Estimates, from a fitted model

Slide 4: La2Os5B4 at a glance
ML-estimated isotropic shear modulus: 102 gigapascals

Slide 4: BaSm2Al2O7 at a glance
ML-estimated isotropic shear modulus: 101 gigapascals